Neural-network predictions for known or invented materials (not simulated directly)

[ML-r2SCAN with HSE06 band edges] CaZnSi2O6 (space group C2/c), P substituting for Si, in the growth that favours it most (remark: further charges may be stable): defect formation energy with E_F halfway between the VBM and CBM = 0.35 eV
[an ML model of the study of a defect (r2SCAN, against HSE06's band edges)] ZnAlPS (space group R3m), F substituting for S (remark: further charges may be stable): energy of formation of the defect with the Fermi energy at the gap centre, in the growth limit that favours it = 1.56 eV
[an ML model of the study of a defect (r2SCAN, against HSE06's band edges)] GaAl2P3 (space group Cc), vanadium substituting for Al (remark: further charges may be stable): energy of formation of the defect with the Fermi energy at the gap centre, in the growth limit that favours it = 1.54 eV
[ML-r2SCAN with HSE06 band edges] Ba2AuTaO6 (space group P21/m), O vacancy defect, in the growth that favours it most (remark: further charges may be stable): defect formation energy with E_F halfway between the VBM and CBM = 1.24 eV
[ML-r2SCAN with HSE06 band edges] barium zinc oxide (space group Pnma), Ba vacancy defect, in the growth that favours it most (remark: further charges may be stable): defect formation energy with E_F halfway between the VBM and CBM = 1.15 eV
[ML-r2SCAN with HSE06 band edges] CaIn2O4 (space group Fd-3m), Tm on Ca's site, in the growth that favours it most (remark: further charges may be stable): defect formation energy with E_F halfway between the VBM and CBM = -0.86 eV
[an ML model of the study of a defect (r2SCAN, against HSE06's band edges)] SrAcGa3O7 (space group Cmm2), interstitial Li (remark: further charges may be stable): energy of formation of the defect with the Fermi energy at the gap centre, in the growth limit that favours it = -0.57 eV
[an ML model of the study of a defect (r2SCAN, against HSE06's band edges, with one trapped carrier's self-interaction removed)] Li2HfWN4 (space group Pc), interstitial W (remark: further charges may be stable): energy of formation of the defect with the Fermi energy at the gap centre, in the growth limit that favours it = 4.44 eV
[ML-r2SCAN with HSE06 band edges] zinc(II) sulfide (space group P63mc), Er substituting for S, in the growth that favours it most (remark: further charges may be stable): defect formation energy with E_F halfway between the VBM and CBM = 3.87 eV
[ML-r2SCAN with HSE06 band edges] GaAl3N4 (space group Pm), B substituting for N, in the growth that favours it most (remark: further charges may be stable): defect formation energy with E_F halfway between the VBM and CBM = 6.02 eV
[ML-r2SCAN+rVV10 with HSE06 band edges] ZrSnS3 (space group Pnma), Al substituting for Sn, in the growth that favours it most (remark: further charges may be stable): defect formation energy with E_F halfway between the VBM and CBM = 1.10 eV
[ML-r2SCAN with HSE06 band edges] Ca3Ge2As4 (space group P21/c), Te substituting for As, in the growth that favours it most (remark: further charges may be stable): defect formation energy with E_F halfway between the VBM and CBM = 0.82 eV
[ML-r2SCAN with HSE06 band edges] Tm2TeO6 (space group P42/mnm), interstitial O, in the growth that favours it most (remark: further charges may be stable): defect formation energy with E_F halfway between the VBM and CBM = 2.86 eV
[an ML model of the study of a defect (r2SCAN, against HSE06's band edges, with one trapped carrier's self-interaction removed)] BeInS2Cl (space group P-4), Pb substituting for Be (remark: further charges may be stable): energy of formation of the defect with the Fermi energy at the gap centre, in the growth limit that favours it = 1.11 eV
[ML-r2SCAN with HSE06 band edges] barium monoxide (space group P63/mmc), H in an interstitial position, in the growth that favours it most (remark: further charges may be stable): defect formation energy with E_F halfway between the VBM and CBM = 0.69 eV
[ML-r2SCAN with HSE06 band edges] Ba3NiO4 (space group R-3), Ba on Ni's site, in the growth that favours it most (remark: further charges may be stable): defect formation energy with E_F halfway between the VBM and CBM = 2.39 eV
[ML-r2SCAN with HSE06 band edges] Na3PS4 (space group I-42m), Na vacancy, in the growth that favours it most (remark: further charges may be stable): defect formation energy with E_F halfway between the VBM and CBM = -0.24 eV
[an ML model of the study of a defect (r2SCAN, against HSE06's band edges)] cadmium(II) sulfide (space group F-43m), Ca in an interstitial position (remark: further charges may be stable): energy of formation of the defect with the Fermi energy at the gap centre, in the growth limit that favours it = 0.85 eV
[ML-r2SCAN with HSE06 band edges] dicalcium stannate (space group Pbam), Er substituting for Ca, in the growth that favours it most (remark: further charges may be stable): defect formation energy with E_F halfway between the VBM and CBM = -0.77 eV
[ML-r2SCAN+rVV10 with HSE06 band edges] W26S53 (space group Cm), Zn substituting for S, in the growth that favours it most (remark: further charges may be stable): defect formation energy with E_F halfway between the VBM and CBM = 2.72 eV
[ML-r2SCAN with HSE06 band edges] RaSr3O4 (space group Cmmm), interstitial Ra, in the growth that favours it most (remark: further charges may be stable): defect formation energy with E_F halfway between the VBM and CBM = 3.69 eV
[ML-r2SCAN with HSE06 band edges] potassium trivanadate (space group Cmcm), Te substituting for O, in the growth that favours it most (remark: further charges may be stable): defect formation energy with E_F halfway between the VBM and CBM = 1.64 eV
[ML-r2SCAN with HSE06 band edges] BeZnSi2As4 (space group I-4), Fe on Zn's site, in the growth that favours it most (remark: further charges may be stable): defect formation energy with E_F halfway between the VBM and CBM = 0.77 eV
[ML-r2SCAN with HSE06 band edges] calcium metaplumbate (space group P-1), Pb vacancy defect, in the growth that favours it most (remark: further charges may be stable): defect formation energy with E_F halfway between the VBM and CBM = 4.13 eV
[ML-r2SCAN with HSE06 band edges] Ca2MgMoO6 (space group P21/c), Mg-on-Mo antisite, in the growth that favours it most (remark: further charges may be stable): defect formation energy with E_F halfway between the VBM and CBM = 5.23 eV
[ML-r2SCAN+rVV10 with HSE06 band edges] Hg3ZnS4 (space group P-43m), S-on-Hg antisite, in the growth that favours it most (remark: further charges may be stable): defect formation energy with E_F halfway between the VBM and CBM = 1.57 eV
[ML-r2SCAN+rVV10 with HSE06 band edges] GaTe (space group P63/mmc), Se on Te's site, in the growth that favours it most (remark: further charges may be stable): defect formation energy with E_F halfway between the VBM and CBM = 0.10 eV
[ML-r2SCAN with HSE06 band edges] lutetium(III) sulfide (space group I41/amd), Sm substituting for Lu, in the growth that favours it most (remark: further charges may be stable): defect formation energy with E_F halfway between the VBM and CBM = 0.26 eV
[ML-r2SCAN with HSE06 band edges] Sr2Al6O11 (space group Pnnm), Ho substituting for Sr, in the growth that favours it most (remark: further charges may be stable): defect formation energy with E_F halfway between the VBM and CBM = 0.13 eV
[ML-r2SCAN with HSE06 band edges] TmSc3O6 (space group P-1), Al on Sc's site, in the growth that favours it most (remark: further charges may be stable): defect formation energy with E_F halfway between the VBM and CBM = 0.64 eV
[an ML model of the study of a defect (r2SCAN, against HSE06's band edges, with one trapped carrier's self-interaction removed)] silicon dioxide (space group P21/c), P substituting for Si (remark: further charges may be stable): energy of formation of the defect with the Fermi energy at the gap centre, in the growth limit that favours it = 0.15 eV
[an ML model of the study of a defect (r2SCAN, against HSE06's band edges)] Ba2CrO5 (space group C2/m), K substituting for Ba (remark: further charges may be stable): energy of formation of the defect with the Fermi energy at the gap centre, in the growth limit that favours it = 0.63 eV